Estimated by a model fitted to DFT

{"formula": "tetragonal Ta4N5 (001)/cubic Ti3AlC (100) junction", "xc": "ML-estimated r2SCAN+rVV10", "work of separation [J/m^2]": 3.5}
{"formula": "rhombohedral PtCoO2 (0001)/rhombohedral B13C2 (0001) junction", "xc": "ML-estimated r2SCAN+rVV10", "work of separation [J/m^2]": 6.3}
{"formula": "cubic BaZrO3 (100)/orthorhombic PbZrO3 (001) junction", "xc": "ML-estimated r2SCAN+rVV10", "work of separation [J/m^2]": 2.6}
{"formula": "hexagonal Ti (0001)/cubic K2Se (111) junction", "xc": "ML-estimated r2SCAN+rVV10", "remark": "this method failed a lab check: work of separation", "work of separation [J/m^2]": 0.7}